Predictions of a model fitted to DFT for possibly hypothetical materials (not first-principles results)

[ML-r2SCAN+rVV10] C45Si55 glass (2.803 g/cm3) (remark: a learned potential made the glass): tensile modulus = 263 GPa
[ML-r2SCAN+rVV10] C9H14N2O2 (space group P-1): m_h = 8.9 m_0
[ML-HSE] Sn2MgCs3F9 (space group P-3m1, No. 164): predicted band gap = 4.50 eV
[ML-r2SCAN with hybrid band edges] a-Sm0.7Si0.3O1.2N0.3 deposited on 1L-WSe2 (remark: a learned potential made the glass; this method failed a lab check; 4f levels left out): CBO (barrier for electrons) = 2.41 eV
[ML-r²SCAN] CuVN2 (space group P-1): bulk resistivity at room temperature = 83 μΩ-cm
[ML-r2SCAN+rVV10] Cs12Br13 (space group P2/m): electron effective mass m* = 2.65 m_0
[ML-r²SCAN] Ba2Ru2Cd (space group P4/mbm), neutral Ba vacancy, Ba-rich: energy of formation = 1.64 eV
[ML-r2SCAN with hybrid band edges] a-La0.6Zr0.4O1.7 deposited on 1L-WS2 (remark: a learned potential made the glass; this method failed a lab check): CBO (barrier for electrons) = 3.10 eV
[ML-r²SCAN] Pd3Fe (space group Pmmn, No. 59): free-carrier plasma frequency = 4.84 eV
[ML-r2SCAN+rVV10] C18H15N3O4 (space group P-1, No. 2): bulk elastic modulus = 14.1 GPa
[ML-r²SCAN] FeCu9 (space group Cmmm, No. 65): formation energy from the elements = 0.07 eV/atom
[ML-r²SCAN] ZnCs2F4 (space group Pnma, No. 62): modulus of rigidity (G) = 9.8 GPa
[ML-r²SCAN] KHgHfGeO5 (space group P21): high-frequency dielectric constant ε_∞ (r2SCAN) = 3.67
[ML-r²SCAN] ZnDy6Ca2S12 (space group Pnma, No. 62): m_h = 1.15 m_0
[ML-r²SCAN] AlNi2Ca2ON3 (space group P3m1, No. 156), (11-20) surface: specific surface energy = 1.45 J m-2
[ML-r²SCAN] Al3Nb2 (space group P4_132, No. 213), Al and Nb on each other's sites, charge: 0: defect formation energy E_form of a closely spaced antisite pair = 1.87 eV
[ML-r²SCAN] RuZn2Mg4O7 (space group P-1, No. 2): m_h = 4.2 m_0
[ML-r²SCAN] crystalline HfWC2–a-HfO2 interface, with 2 O/nm² at the interface (remark: a learned potential made the glass): work per unit area to separate the interface without relaxation = 3.77 J m-2
[ML-r²SCAN] AcAu3Ge2 (space group C2/m), (001) surface: work function φ = 3.93 eV
[ML-r2SCAN+rVV10] In2UCs2Cl8 (space group P1, No. 1): bulk elastic modulus = 12.7 GPa
[ML-r²SCAN] Ir2Mg (space group Fd-3m, No. 227), Mg and Ir on each other's sites, charge: 0: defect formation energy E_form of a closely spaced antisite pair = 1.88 eV
[ML-r2SCAN+rVV10 with HSE06 band edges] monolayer arsenene on VTe2 (remark: this method failed a lab check): barrier height Φ_Bn = 1.19 eV
[ML-r²SCAN] NaAl(CO3)(OH)2 (dihydroxyaluminum sodium carbonate) (space group C2/c, No. 15), (100) surface: ionization potential (IP) = 6.42 eV
[ML-r²SCAN] Pt2Hf2C (space group P6_3/mmc, No. 194): bulk resistivity at room temperature = 33.7 μΩ-cm